These calculated values have been blurred a little, so none is exact.

Estimated hole injection barrier for largely disordered ScSr on amorphous Al2O3 with 7 O/nm² between them (remark: a learned potential made the glass; doubtful) (approximate r²SCAN with HSE06 band edges): about 4.55 eV.
Modelling a zirconium-on-scandium substitution complexed with a zirconium-on-scandium substitution in cubic scandium(III) oxide (#206) with approximate r2SCAN meta-GGA, one finds that the ε(-/0) − E_v is 4.52 eV.
With exchange and correlation described by approximate r2SCAN meta-GGA, the three-dimensional migration energy for the selenium–vacancy pair moving on the carbon sublattice in diamond-cubic carbon (net charge 0) (remark: r2SCAN's barrier changed by +0.40 eV from the smaller supercell to the larger, so it may not be converged in the cell's size; The program warned of excitonic_instability at the lowest form or on the highest hop, so an electronic state may not be the lowest; At the highest saddle the closed shell isn't the lowest electronic state) is 8.79 eV.
Next is W migration by the interstitial mechanism in GeO2 (P42/mnm, rutile, charge +3, unpaired electrons: 1), where approximate r2SCAN meta-GGA puts the E_m (3D, upper bound) at 2.43 eV.
For the work per unit area to separate the interface without relaxation for Al2O3 with a Pb overlayer (remark: a learned potential made the glass), the approximate r2SCAN meta-GGA value is about 0.13 J/m².
Going by approximate r²SCAN+rVV10 with HSE06 band edges, the conduction band step from the bottom layer to the top layer for Sb2Te2Se on HfSe2 should be about 0.05 eV.
What does approximate r2SCAN meta-GGA give for the energy of the lowest-lying structure found with net charge -1 and pair distance 2.52 Å, referenced to the closest pair of a phosphorus substitutional complexed with a magnesium substitutional in diamond (carbon)? about -1.1 eV.
With exchange and correlation described by approximate r2SCAN meta-GGA, the change in the band offsets of AlAs relative to GaAs for AlAs on GaAs(001) with Cl incorporated interstitially at the interface (1.56×10¹⁴ cm⁻²) is about 0.09 eV.
Question: For Ti migration by the vacancy mechanism in Au (Fm-3m, fcc, on Au's site, paired with a vacancy of Au), what is the activation energy for diffusion in approximate r2SCAN meta-GGA? Answer: 1.49 eV.
For reference, the approximate HSE06 hybrid DFT change in the band discontinuities (Si0.5Ge0.5 minus germanium) for Pb substituting for Ge or Si at the interface between Si0.5Ge0.5 and the Ge(001) substrate (1.55×10¹⁴ cm⁻²) (remark: the alloy is an ordered stand-in) is 0.0 eV.
The table lists the approximate r²SCAN+rVV10 work of separation W_sep for a CdP2(100) [Pna2_1]/RbAu(110) [Pm-3m] junction as 0.76 J/m².
For 1L-WSe2 supported on Cr(100), the energy per unit area to separate the interface into unrelaxed slabs at the approximate r²SCAN+rVV10 level of theory is about 1.67 J/m².
Using approximate HSE06 + SOC, we find that the electron Schottky barrier shift Δφ_Bn for the gallium impurity occupying silicon site 1 in plane 5, surrounded by 4 Si, at an amorphous Ti0.50Si0.50 contact on silicon (sample 1) is about 0.92 eV.
For a phosphorus-on-silicon substitution complexed with a fluorine-on-oxygen substitution in HfSiO4 (hafnium orthosilicate) (#141) (remark: some electrons of F_O–P_Si(-6) may be the host's own; F_O–P_Si(-6) may not be converged; the host may rearrange around F_O–P_Si(-6); the host may rearrange around F_O(-1); some electrons of P_Si(-5) may be the host's own; P_Si(-5) may not be converged), the binding energy of the complex for F_O^- + P_Si^5- → (F_O-P_Si)^6- (energy released on pairing) expected from approximate HSE06 hybrid DFT is about 1.33 eV.
The binding energy of the complex for N_O^0 + V_La^3- → (N_O-V_La)^3- (energy released on pairing) for the lanthanum vacancy complexed with a nitrogen-on-oxygen substitution in rhombohedral perovskite lanthanum aluminum oxide, according to approximate r2SCAN meta-GGA, is 0.27 eV.
What does approximate r²SCAN+rVV10 with HSE06 band edges give for the valence band step from the top layer to the bottom layer of the 2D heterostructure Mo0.75W0.25Se2/WSSe (remark: this method failed a lab check: barrier for holes)? about 0.2 eV.
